All results below come from a machine-learned surrogate that estimates what the named method would give; none is a calculation or measurement. Some random noise has been added.

ML-predicted r2SCAN+rVV10 | the interface between Ag(001) and TeO2(101) (paratellurite structure) containing 0.90 ML of Cl (remark: this method failed a lab check: a work of adhesion's change between two substrates) | work of separation (relaxed separated slabs minus the joined interface, per unit area, with the impurity on its preferred side) | 0.14 J/m2
In this work, the relaxed film-substrate work of separation for the Bi(0001)/PtSi(111) (MnP structure) boundary decorated with N impurities at 4.5e14 cm⁻² (remark: not checked against measurements) at the ML-predicted r2SCAN level is 0.34 J/m2.
The pair dissociation energy (energy needed to split the neutral pair into isolated neutral defects) that ML-predicted HSE06 assigns to Ru occupying one Ge site paired with an interstitial Ru atom at nearest-neighbour distance in SiGe (F-43m) is about 1.2 eV.
In the ML-predicted HSE06 description of the 1NN complex of the Se_N substitutional defect with a single Si atom replacing N in wurtzite GaN (remark: all defects neutral), the defect-pair binding energy is 2.1 eV.
We consider the B interstitial in the first coordination shell of the Ba_Ge substitutional defect in SiGe (F-43m), for which the ML-predicted HSE06 association energy (energy released on pairing, with all species neutral) is about 3.2 eV.
The table lists the ML-predicted r2SCAN interfacial segregation energy for the Ta/Si(001) heterointerface hosting an extra Ru atom between lattice sites (remark: an idealized interface) as -2.6 eV.
Question: For P occupying one Si site sitting between the Ni2Ga3 film and the Si(001) surface (remark: an idealized interface), what is the segregation energy (dopant energy at the best interface site minus that inside the semiconductor) in ML-predicted r2SCAN? Answer: -0.91 eV.
Evaluating the pairwise binding energy for substitutional Cr and Sc at a site normally held by Si side by side in silicon (remark: all defects neutral) with ML-predicted HSE06 gives 2.2 eV.
Here the interstitial trapping energy (energy before capture minus energy after, neutral charge states throughout) for a single vanadium interstitial trapped by a vacancy decorated with two S on adjacent substitutional sites in germanium is given by ML-predicted HSE06 as about 2.7 eV.
